Machine-learning estimates, not calculations

{"formula": "Fm-3m DyH2(111) on Pmmn Ag3Sn(021)", "xc": "surrogate r²SCAN+rVV10", "ideal work of separation [J m⁻²]": 1.56}
{"formula": "P4/mmm BaNb4O6(001) on Im-3m Ta(100)", "xc": "surrogate r²SCAN+rVV10", "ideal work of separation [J m⁻²]": 2.47}
{"formula": "dinickel boride (101)/Cr₃C (001) junction", "xc": "surrogate r²SCAN+rVV10", "ideal work of separation [J m⁻²]": 5.27}
{"formula": "magnesium tungstate (110)/indium borate (10-14) junction", "xc": "surrogate r²SCAN+rVV10", "ideal work of separation [J m⁻²]": 1.58}
{"formula": "PmPo (100)/iron platinum (001) junction", "xc": "surrogate r²SCAN+rVV10", "ideal work of separation [J m⁻²]": 2.5}
{"formula": "Zr₂Se (010)/cesium lead fluoride (100) junction", "xc": "surrogate r²SCAN+rVV10", "remark": "this method failed a lab check: work of separation", "ideal work of separation [J m⁻²]": 1.1}
{"formula": "dimolybdenum carbide (010)/sodium azide (11-20) junction", "xc": "surrogate r²SCAN+rVV10", "remark": "this method failed a lab check: work of separation", "ideal work of separation [J m⁻²]": 1}
{"formula": "ytterbium (110)/NdMg₂ (110) junction", "xc": "surrogate r²SCAN+rVV10", "ideal work of separation [J m⁻²]": 1.53}
{"formula": "antimony (01-15)/tantalum monoboride (010) junction", "xc": "surrogate r²SCAN+rVV10", "ideal work of separation [J m⁻²]": 3.17}
{"formula": "rubidium hexachlorotellurate (100)/Ag₂BaSnSe₄ (001) junction", "xc": "surrogate r²SCAN+rVV10", "ideal work of separation [J m⁻²]": 0.37}
{"formula": "Pm-3m LuPd(110) on Pm-3n Mo3Si(100)", "xc": "surrogate r²SCAN+rVV10", "ideal work of separation [J m⁻²]": 3.43}
{"formula": "sodium (110)/PtCoO₂ (11-20) junction", "xc": "surrogate r²SCAN+rVV10", "ideal work of separation [J m⁻²]": 1.61}
{"formula": "yttrium phosphate (100)/SrZn₂P₂ (0001) junction", "xc": "surrogate r²SCAN+rVV10", "ideal work of separation [J m⁻²]": 0.59}
{"formula": "V₃B₂ (110)/barium zirconate (110) junction", "xc": "surrogate r²SCAN+rVV10", "remark": "this method failed a lab check: work of separation", "ideal work of separation [J m⁻²]": 2.6}
{"formula": "Fm-3m SrO(100) on F-43m ScNiBi(110)", "xc": "surrogate r²SCAN+rVV10", "ideal work of separation [J m⁻²]": 0.95}
{"formula": "YAg (100)/titanium disilicide (001) (Cmcm) junction", "xc": "surrogate r²SCAN+rVV10", "ideal work of separation [J m⁻²]": 2.78}
{"formula": "P63/mmc Ti(10-10) on C2/m In2Si2O7(110)", "xc": "surrogate r²SCAN+rVV10", "remark": "this method failed a lab check: work of separation", "ideal work of separation [J m⁻²]": 3.32}
{"formula": "P-3m1 CaMg2N2(0001) on I-42d MgSiAs2(100)", "xc": "surrogate r²SCAN+rVV10", "ideal work of separation [J m⁻²]": 1.53}
{"formula": "P63/mmc Ru(10-11) on Pnma Cr3C(001)", "xc": "surrogate r²SCAN+rVV10", "ideal work of separation [J m⁻²]": 6.14}
{"formula": "AgMg (110) coating on thortveitite-structured yttrium disilicate (110)", "xc": "surrogate r²SCAN+rVV10", "remark": "this method failed a lab check: a work of adhesion's change between two substrates", "ideal work of separation [J m⁻²]": 1.05}
{"formula": "Cmc21 Mg2PN3(100) on Fdd2 PtF4(100)", "xc": "surrogate r²SCAN+rVV10", "ideal work of separation [J m⁻²]": 1.88}
{"formula": "SrMg (100)/VFeSb (100) junction", "xc": "surrogate r²SCAN+rVV10", "remark": "this method failed a lab check: work of separation", "ideal work of separation [J m⁻²]": 2.21}
{"formula": "aluminum antimonide (110)/cubic gallium nitride (110) junction", "xc": "surrogate r²SCAN+rVV10", "ideal work of separation [J m⁻²]": 1.6}
{"formula": "erbium (0001)/magnesium iodide (0001) junction", "xc": "surrogate r²SCAN+rVV10", "remark": "this method failed a lab check: work of separation", "ideal work of separation [J m⁻²]": 0.45}
{"formula": "zinc (0001)/disilicon dinitride oxide (110) junction", "xc": "surrogate r²SCAN+rVV10", "remark": "this method failed a lab check: work of separation", "ideal work of separation [J m⁻²]": 1.25}
{"formula": "P4/mmm NbRu(101) on P6/mmm LaZn5(11-21)", "xc": "surrogate r²SCAN+rVV10", "ideal work of separation [J m⁻²]": 3.22}
{"formula": "LaMg₃ (100)/magnesium indium sulfide (100) junction", "xc": "surrogate r²SCAN+rVV10", "remark": "this method failed a lab check: work of separation", "ideal work of separation [J m⁻²]": 2.51}
{"formula": "nickel arsenide (10-11)/V₂MoO₈ (010) junction", "xc": "surrogate r²SCAN+rVV10", "remark": "this method failed a lab check: work of separation", "ideal work of separation [J m⁻²]": 1.36}
{"formula": "indium fluoride (01-12)/MgMoN₂ (10-10) junction", "xc": "surrogate r²SCAN+rVV10", "ideal work of separation [J m⁻²]": 1.56}
{"formula": "LuRh₂ (111)/ytterbium (100) junction", "xc": "surrogate r²SCAN+rVV10", "ideal work of separation [J m⁻²]": 2.9}
{"formula": "PaAs₂ (001)/PdCoO₂ (01-15) junction", "xc": "surrogate r²SCAN+rVV10", "ideal work of separation [J m⁻²]": 2.69}
{"formula": "CaZn₂As₂ (10-11)/praseodymium oxysulfide (01-11) junction", "xc": "surrogate r²SCAN+rVV10", "ideal work of separation [J m⁻²]": 1.03}